ML-r2SCAN meta-GGA predicts that Sc₆Ti₂CN (Fm3̄m) has an interband ε2 (2 eV) of 14.4.
ML-r2SCAN meta-GGA predicts that Nb4Cu3Hg2 (I4/mmm) has a Debye temperature of 230 K.